These calculated values have been blurred a little, so none is exact

1. diamond cubic Si, pair made of a chlorine interstitial and a substitutional sulfur atom: approximate DFT-HSE06 pairing energy for Fermi level at the conduction band minimum (energy cost of separating the pair) 2.56 eV
2. HfZrO4 [Pc], F on O's site next to Mg on Hf's site, an ordered alloy: approximate DFT-HSE06 pairing energy for Fermi level in the middle of the gap (energy cost of separating the pair) 0.96 eV
3. tetragonal ZrSiO4 [I41/amd], pair made of zirconium-site lanthanum and oxygen-site fluorine: approximate DFT-HSE06 pairing energy for Fermi level at the valence band maximum (energy cost of separating the pair) 0.13 eV
4. bixbyite In2O3 [Ia-3], pair made of oxygen-site nitrogen and indium-site gallium: approximate DFT-HSE06 (remark: the host may rearrange around Ga_In–N_O(+4); N_O(+5) may not be converged) pairing energy for Fermi level at the host's own trapped hole's level (energy cost of separating the pair) 0.06 eV
5. zincite (ZnO), pair made of zinc-site sodium and zinc-site sodium: approximate DFT-HSE06 (remark: a level of Na_Zn may be missing) pairing energy for Fermi level at the conduction band minimum (energy cost of separating the pair) -0.43 eV
6. α-quartz SiO2 [P3221], pair made of an oxygen-site vacancy and silicon-site aluminum: approximate DFT-HSE06 pairing energy for (Al_Si–V_O)⁺ from Al_Si⁻ + V_O²⁺ (energy cost of separating the pair) 3.42 eV
7. monoclinic HfO2 [P21/c], pair made of an oxygen-site vacancy and hafnium-site tungsten: approximate DFT-HSE06 pairing energy for (W_Hf–V_O)⁴⁺ from W_Hf²⁺ + V_O²⁺ (energy cost of separating the pair) -1.01 eV
8. zincblende InP, pair made of indium-site zinc and indium-site cadmium: approximate DFT-HSE06 pairing energy for (Cd_In–Zn_In)²⁻ from Cd_In⁻ + Zn_In⁻ (energy cost of separating the pair) -0.6 eV
9. molybdenite (MoS2) [P63/mmc], pair made of sulfur-site oxygen and sulfur-site chlorine: approximate DFT-HSE06 pairing energy for neutral defects (energy cost of separating the pair) 0.2 eV
10. 4H-SiC, pair made of silicon-site scandium and silicon-site phosphorus: approximate DFT-HSE06 pairing energy for (P_Si–Sc_Si)⁺ from P_Si⁺ + Sc_Si⁰ (energy cost of separating the pair) 0.56 eV
11. monoclinic ZrO2 [P21/c], pair made of an oxygen-site vacancy and zirconium-site germanium: approximate DFT-HSE06 pairing energy for (Ge_Zr–V_O)⁻ from Ge_Zr²⁻ + V_O⁺ (energy cost of separating the pair) 1.58 eV
12. Si2N2O [Cmc21], Al on Si's site next to a vacancy of N: approximate DFT-HSE06 (remark: Al_Si–v_N can rearrange into a lower defect; v_N can rearrange into a lower defect) pairing energy for (Al_Si–V_N)⁰ from Al_Si⁻ + V_N⁺ (energy cost of separating the pair) 1.76 eV